# Predictions of a model fitted to DFT for possibly hypothetical materials

formula	symmetry	system	method	remark	result
K1 Li3 O4 Si1	I41/a, tetragonal	potassium vacancy defect	ML-DD-RSH-CAM	further charges may be stable	(0/-) level relative to the valence band maximum 2.31 eV
crystalline ScN deposited on a-ZrO2, with 7 interfacial O atoms per nm²	-	-	ML-r²SCAN	a learned potential made the glass	unrelaxed interfacial separation energy per unit area 3.97 J/m²
Nb2O5–B2O3 glass (68 mol% Nb2O5, 32 mol% B2O3)	-	-	ML-r2SCAN+rVV10	a learned potential made the glass	energy of formation -2.74 eV per atom
Ca1 O1 Se1 Zn1	P63mc, hexagonal	calcium self-interstitial, at the chemical potential limit most favorable to the defect	ML-r2SCAN with HSE06 band edges	further charges may be stable	ΔHf (EF = E_VBM + Eg/2) 3.24 eV
tetragonal Sr2TiO4(001)/HgCl2(110) (Pna21) heterojunction	-	-	ML-r2SCAN+rVV10 with HSE06 band edges	-	barrier height for holes going from the film to the substrate 1.08 eV
Zn(0001)/CaF2(111) interface	-	-	ML-r2SCAN+rVV10	this method failed a lab check	work of interfacial separation per unit area 0.33 J/m²
Pt3Sn(111)/TaC(110) interface	-	-	ML-r2SCAN+rVV10	this method failed a lab check	work of interfacial separation per unit area 3.89 J/m²
rhombohedral CdCN2(11-20)/TiO2(101) (P42/mnm) heterojunction	-	-	ML-r2SCAN+rVV10 with HSE06 band edges	-	barrier height for holes going from the film to the substrate 0.85 eV
Zr3Cu4Si2 on GaSb(110)	-	-	ML-r2SCAN with HSE06 band edges	this method failed a lab check	electron barrier height 0.26 eV
monolayer BiOBr on Ir(111)	-	-	ML-r2SCAN+rVV10	-	unrelaxed separation energy per unit area 0.44 J/m²
B2 Ga2 Ir1 Rh3 Zr1	I-4m2, tetragonal	-	ML-r²SCAN	-	enthalpy of formation -0.69 eV per atom
Cu1 S2 Sc2 Se2	R3m, rhombohedral	(10-11) surface plane	ML-r²SCAN	-	surface formation energy 0.48 J/m²
SiO2–Y2O3–ZrO2 glass (77.5 mol% SiO2, 12.4 mol% Y2O3, 10.1 mol% ZrO2)	-	-	ML-r²SCAN	a learned potential made the glass	low-frequency dielectric constant 7.5
Pt(001) on MoO2(010) (tugarinovite structure)	-	-	ML-r2SCAN+rVV10	this method failed a lab check	work of interfacial separation per unit area 1.43 J/m²
Mn(SCN)2·4H2O	P21/c	-	ML-HSE06	-	estimated Eg 5.11 eV
Bi1 Ga7 O48 Si16	P1, triclinic	-	ML-r²SCAN	-	r2SCAN electronic dielectric constant 2.68